ML estimates for materials that may not exist (not simulated directly):

- F-43m YPtSb(110) on R-3m Bi4Te3(10-14): ML-r2SCAN+rVV10 with HSE06 band edges valence band offset Ev(YPtSb) − Ev(Bi₄Te₃) 0.3 eV
- Cs3Y2ErTe6 in C2/m: ML-r2SCAN+rVV10 me* 0.5 m₀
- Pd₂Th₃Ge₄ in C2/m, #12: ML-r²SCAN predicted band gap 0.0 eV
- MnCo₂Na₂O₆ in C2/m, #12, (110) face, from the bulk band edges: ML-HSE ionization energy 5.9 eV
- amorphous Co59Ge41 oxynitride with 32% N: ML-r²SCAN (remark: a learned potential made the glass) predicted band gap (tail states included) 2.3 eV
- Ga₂BaH₈ in P4/mnc, #128, (100) face: ML-r²SCAN ionization energy 6.7 eV
- interface of ZnCdSe (Zn content 43.75%) with InGaSb (In content 68.75%), pseudomorphic on GaSb(110): ML-HSE06 with spin–orbit coupling (remark: this method failed a lab check) valence band offset Ev(Zn₀.₄₃₇₅Cd₀.₅₆₂₅Se) − Ev(In₀.₆₈₇₅Ga₀.₃₁₂₅Sb) -1.7 eV
- amorphous MgO-ZnO-SiO₂ (molar ratio 44:35:21): ML-r2SCAN+rVV10 (remark: a learned potential made the glass) elastic modulus 102 GPa